Fe<sub>2</sub>O<sub>3</sub>(10-11) [R-3c] on top of InF<sub>3</sub>(01-12) [R-3c] by ML-r2SCAN+rVV10 (remark: this method failed a lab check) → interface separation energy 1.28 J/m2
orthorhombic Ga7 Ru8 V7 (Cmmm) by ML-HSE06 → estimated E<sub>gap</sub> 0.00 eV
β-Ga<sub>1.5</sub>Al<sub>0.5</sub>O<sub>3</sub>/β-Al<sub>1.25</sub>In<sub>0.25</sub>Ga<sub>0.5</sub>O<sub>3</sub> heterojunction, (001) orientation, at the in-plane lattice constant of β-Al<sub>1.25</sub>Ga<sub>0.75</sub>O<sub>3</sub> by an ML model of a dielectric-dependent hybrid + spin-orbit coupling (remark: this method failed a lab check) → CBO (β-Al<sub>1.25</sub>In<sub>0.25</sub>Ga<sub>0.5</sub>O<sub>3</sub> relative to β-Al<sub>0.5</sub>Ga<sub>1.5</sub>O<sub>3</sub>) 0.22 eV
crystalline Al<sub>3</sub>Mo/a-SiO<sub>2</sub> interface by ML-r²SCAN (remark: a learned potential made the glass; this method failed a lab check) → effective work function 3.97 eV
orthorhombic Pt1 S1 (Amm2) by ML-r2SCAN+rVV10 → heat of formation -0.42 eV atom⁻¹
GaSb/Al<sub>0.375</sub>Ga<sub>0.625</sub>As<sub>0.4375</sub>Sb<sub>0.5625</sub> heterojunction, (001) orientation, at the in-plane lattice constant of InAs by ML-HSE06 + spin-orbit coupling (remark: this method failed a lab check) → CBO (Al<sub>0.375</sub>Ga<sub>0.625</sub>As<sub>0.4375</sub>Sb<sub>0.5625</sub> relative to GaSb) -0.06 eV
As in Cu at 800 K by ML-r²SCAN → segregation free energy at grain boundaries (ΔF<sub>seg</sub>) -0.58 eV
SiAlLaO<sub>x</sub> glass (Si:Al:La = 74:22:4) by ML-HSE06 (remark: a learned potential made the glass) → estimated band gap (tail states included) 5.85 eV
monoclinic ordered InAs<sub>0.125</sub>P<sub>0.875</sub> (Pm), Na interstitial defect (Na<sub>i</sub>) by an ML model of the study of a defect (r2SCAN+rVV10, against HSE06's band edges) (remark: further charges may be stable) → defect formation energy E<sub>f</sub> (E<sub>F</sub> at midgap, most favorable chemical potentials) 0.46 eV
orthorhombic Ca6 Cu3 Fe2 In15 Y9 (Cmcm) by ML-r²SCAN → estimated E<sub>gap</sub> 0.00 eV
cubic Ge1 Mn3 (Pm-3m), Ge–Mn antisite pair, charge: 0 by ML-r²SCAN → defect formation energy E<sub>form</sub> of a closely spaced antisite pair 1.23 eV
trigonal Ge1 Hf1 In2 Te6 (P3) by ML-r2SCAN+rVV10 → hole mass 0.71 mₑ
BaYCuTe2Se (Cmcm) by ML-r2SCAN+rVV10 → m<sub>e</sub>* 0.47 mₑ
orthorhombic Hf3 W1 (001) surface (Cmcm) by ML-r²SCAN → electron work function 4.02 eV
hexagonal Li3 N1 (10-10) surface (P6<sub>3</sub>/mmc), from the bulk band edges by ML-HSE06 → valence band maximum below the vacuum level 3.08 eV
triclinic Cr1 O5 Sr2 (P1) by ML-r²SCAN → high-frequency dielectric constant 3.60